# Learned estimates of DFT results for materials that may not exist

When a substitutional N impurity at the Se site (N_Se) in cubic CaSe (Fm-3m) is calculated with ML-DD-RSH-CAM (remark: further charges may be stable), the transition level ε(0/+1) measured from the VBM is 0.8 eV.
When ScInGa (P-6m2) is calculated with ML-r²SCAN, the ω_p is 4.2 eV.
We ran ML-r2SCAN+rVV10 on rhombohedral BaI6Rb4 (R-3c) and found that its shear elastic modulus is 6 GPa.
When a NbSe2 contact to monolayer GaTe is calculated with ML-r2SCAN+rVV10, the work of separation without relaxation is 0.3 J/m^2.
When vacancy-mediated O self-diffusion in orthorhombic Ir7O16Ti (Immm) (path: the easiest) is calculated with ML-r2SCAN on a learned potential's paths, the migration barrier is 2.7 eV.
We ran ML-r2SCAN+rVV10 with HSE06 band edges on I4/mmm BaO2(110) covered by P4/nbm BaAl2Te4(100) and found that its valence band lineup (BaAl2Te4 measured from BaO2) is -0.1 eV.
When Er5Si3 on top of Si(110) is calculated with ML-r2SCAN with HSE06 band edges (remark: this method failed a lab check; 4f levels left out), the n-SBH is 0.4 eV.
We ran ML-r2SCAN+rVV10 on the (10-1) surface of LiY2CuSe4 (P2/m) and found that its surface energy γ is 0.5 J/m^2.
When the interface of InP with Al0.0625Ga0.9375As0.5625Sb0.4375, coherently strained to (001)-oriented InP is calculated with ML-HSE06 with spin–orbit coupling (remark: this method failed a lab check), the conduction band lineup (Al0.0625Ga0.9375As0.5625Sb0.4375 measured from InP) is 0.2 eV.
When F-43m GaAs(100) on top of Cmcm YGe(001) is calculated with ML-r2SCAN+rVV10 (remark: this method failed a lab check), the ideal work of separation is 1.7 J/m^2.
When Fm-3m Pt(111) on F-43m MgSe(110) is calculated with ML-r2SCAN+rVV10 with HSE06 band edges (remark: this method failed a lab check), the n-SBH is 1.5 eV.
We ran ML-r²SCAN on a film of crystalline TcNbC2 on a-Al2O3 (remark: a learned potential made the glass) and found that its ideal work of separation with unrelaxed surfaces is 1.0 J/m^2.
When rhombohedral Hf2O6Sr (R3) is calculated with ML-r2SCAN+rVV10, the electron effective mass is 4 m_0.
When a neutral Ge vacancy defect (Vac_Ge) in orthorhombic Ba3Ge2I4Mg3 (Fddd) (Ge-rich) is calculated with ML-r2SCAN+rVV10, the defect formation energy is 2.3 eV.
We ran ML-r2SCAN, quasi-harmonic to first order on trigonal BaO6Os2 (P-31m) and found that its α_V/3 at 300 K (r2SCAN) is 4 10⁻⁶/K.
We ran ML-r²SCAN on orthorhombic Bi2FeIr8 (Immm) and found that its predicted VBM–CBM gap is 0.0 eV.
When tetragonal Mg6MnO8Sr (P4/mmm) is calculated with ML-r2SCAN+U, the shear elastic modulus is 98 GPa.
We ran ML-r²SCAN on amorphous 22.4Al2O3-42.2HfO2-13.6Bi2O3-21.8TiO2 (mol%) (remark: a learned potential made the glass) and found that its static dielectric constant is 18.
When the (211) face of orthorhombic BiCGaSc4 (Amm2) is calculated with ML-r²SCAN, the surface energy γ is 1.2 J/m^2.
When amorphous Ge18S28Se39Te15 is calculated with ML-r2SCAN+rVV10 (remark: a learned potential made the glass), the mass density ρ_m is 3.9 g/cc.
When monoclinic Al4S7Zn (Pc) is calculated with ML-GGA-PBEsol, the bulk modulus is 37 GPa.
We ran ML-r2SCAN+D3 on a-Sb22Si15Te55Ga8 (remark: a learned potential made the glass) and found that its predicted electronic band gap ignoring tail states is 1.2 eV.
We ran an ML model of the study of a defect (r2SCAN, against HSE06's band edges) on a substitutional S impurity at the N site (S_N) in orthorhombic Hf3N2O3 (Cmcm) (remark: further charges may be stable) and found that its mid-gap defect formation energy in the most favourable chemical-potential limit is 1.9 eV.
We ran ML-r²SCAN on tetragonal Ge2Mg9S8 (I-42m) and found that its predicted VBM–CBM gap is 1.0 eV.